Approximate values from a learned model for materials that may not exist.

[ML-r2SCAN+rVV10] Sr4NTe2 (I4/mmm): B0 = 41.9 GPa
[ML-r2SCAN+rVV10 with HSE06 band edges] Y(0001) on Ta2O5(100) (B-type pentoxide structure): φBn = 0.63 eV
[ML-r2SCAN with hybrid band edges] amorphous Sc0.6Nd0.4O1.5/MoS2 monolayer interface (remark: a learned potential made the glass; this method failed a lab check; 4f levels left out): conduction band offset (insulator minus the semiconductor) = 3.39 eV
[ML-r2SCAN] intermetallic Ca4Pd2Ag3 (P-3m1), (10-12)-oriented surface: surface energy per unit area = 0.70 J m-2
[ML-r2SCAN] lanthanum rhodium telluride La3RhTe2 (I4132), neutral v_Te, Te-rich: E_form = 4.09 eV
[ML-r2SCAN] intermetallic Ca5PdAu2 (I4mm): ħω_p = 3.04 eV
[ML-r2SCAN] Ba4Cu3O6(O2) (R3m): effective mass (holes) = 12.6 m_0
[ML-r2SCAN+rVV10] Sb (0001)–Zr-terminated orthorhombic perovskite-type CaZrO3 (010) interface (remark: this method failed a lab check): ideal work of separation = 0.43 J m-2
[ML-HSE06 + spin-orbit coupling] AlAs0.8125P0.1875–Ge heterointerface, coherently strained to (001)-oriented GaP (remark: this method failed a lab check): conduction band discontinuity ΔEc (positive if higher in the second layer) = 0.33 eV
[ML-r2SCAN+U] NiB2Ir3Pt7O18 (R3m): formation energy = -0.98 eV per atom
[ML-r2SCAN] CeGd3H3O4F (Amm2): formation energy = -2.81 eV per atom
[ML-r2SCAN] PdLu–amorphous Al2O3 interface (remark: a learned potential made the glass): unrelaxed work of adhesion = 2.60 J m-2
[ML-r2SCAN] Ti5Si3/Ga2AsP (110): areal energy density of the interface = 0.58 J m-2
[ML-r2SCAN] intermetallic Mn2Zr2Sn3 (Pnma), (101)-oriented surface: surface energy per unit area = 1.14 J m-2
[ML-r2SCAN] H in Ag at 600 K: Gibbs free energy of grain boundary segregation = 0.00 eV
[ML-r2SCAN] hafnium niobium carbide Hf4NbC3 (P-31m), (2-1-12)-oriented surface: work function φ = 3.59 eV
[ML-r2SCAN+U] nickel niobate (C2/c), neutral v_O, O-rich: E_form = 5.14 eV
[ML-r2SCAN and r2SCAN+rVV10] barium calcium phosphide BaCa2P2 (P-3m1): ion-clamped dielectric constant = 6.14
[ML-r2SCAN+rVV10] intermetallic Ba2Pr3Mg4Zn (R-3m): B0 = 27.2 GPa
[ML-r2SCAN] Sr8Si11 (Imm2), (011) surface: surface energy per unit area = 0.71 J m-2
[ML-r2SCAN with hybrid band edges] amorphous Lu0.6Ta0.4O1.9 on Si (remark: a learned potential made the glass; this method failed a lab check): conduction band offset (insulator minus the semiconductor) = 1.33 eV
[ML-r2SCAN] K4As2O7 (C2/c), (001) surface: ionization potential (IP) = 5.70 eV
[ML-r2SCAN] RuPb–amorphous Al2O3 interface (remark: a learned potential made the glass; this method failed a lab check): metal gate effective work function = 4.14 eV
[ML-r2SCAN+rVV10] manganese antimony telluride (R-3m): electron band mass = 0.32 m_0